Surrogate-model predictions

formula; space group; system; functional; result
GeO2; P3121; Br migration by the interstitial mechanism, α-quartz, charge +3; ML-predicted HSE06; migration barrier 1.22 eV
ordered zinc-blende Si0.5Ge0.5; F-43m; Al_i diffusion, -1 charge state; estimated HSE06; migration barrier 1.12 eV
low quartz (silica); -; Li-on-Si substitution neighboring a B-on-Si substitution; ML-HSE06; binding energy of the complex (energy released on pairing) for n-type limit, EF = Ec -2.13 eV
diamond-cubic carbon; Fd-3m; migration of the Mo_C–V_C pair, -2 charge state; ML-r2SCAN; migration barrier 7.67 eV
hexagonal boron nitride; -; Be at an interstitial site neighboring a Sr-on-B substitution; ML-estimated HSE06; binding energy of the complex (energy released on pairing) for Sr_B²⁻ + Be_i⁰ -> (Sr_B–Be_i)²⁻ 2.26 eV
zircon-type hafnium silicate; I4_1/amd; migration of the S_O–V_O pair, +1 charge state; ML-r2SCAN; migration barrier 3.37 eV
4H-silicon carbide; -; Fe at an interstitial site neighboring a Si-site vacancy; surrogate HSE06; binding energy of the complex (energy released on pairing) for neutral defects 4.4 eV
monoclinic HfO2; P21/c; Fe on Hf's site next to La on Hf's site; ML-estimated HSE06; binding energy of the complex (energy released on pairing) for Fe_Hf⁺ + La_Hf⁺ -> (Fe_Hf–La_Hf)²⁺ 0.49 eV
wurtzite aluminum nitride; P6_3mc; Te-on-N substitution neighboring a Hf-on-Al substitution; estimated HSE06; binding energy of the complex (energy released on pairing) for neutral defects 1.47 eV
monoclinic zirconium dioxide; P2_1/c; Na_i diffusion, +1 charge state; ML-predicted r2SCAN; migration barrier 2.34 eV
zinc-blende ZnSe; F-43m; Pd_i diffusion, +2 charge state; ML-r2SCAN; migration barrier 0.65 eV
cubic yttria; Ia-3; F at an interstitial site neighboring a C-on-Y substitution; surrogate HSE06; binding energy of the complex (energy released on pairing) for C_Y⁻ + F_i⁻ -> (C_Y–F_i)²⁻ 0.52 eV
zinc-blende gallium arsenide; F-43m; vanadium at an interstitial site neighboring an As interstitial; ML-HSE06; binding energy of the complex (energy released on pairing) for As_i⁰ + vanadium_i⁺ -> (As_i–vanadium_i)⁺ 1.22 eV
CuAu-type In0.5Ga0.5As; -; Cu-on-In substitution neighboring a Cl-on-As substitution, chemically ordered alloy; estimated HSE06; binding energy of the complex (energy released on pairing) for Cl_As²⁺ + Cu_In²⁻ -> (Cl_As–Cu_In)⁰ 1.59 eV
CaF2; Fm-3m; Sb migration by the interstitial mechanism, fluorite-type, charge +1; estimated r2SCAN; migration barrier 1.17 eV
TiSi2; Fddd; Ni migration by the vacancy mechanism, C54, on Si's site, paired with a vacancy of Si; ML-r2SCAN; migration barrier 1.33 eV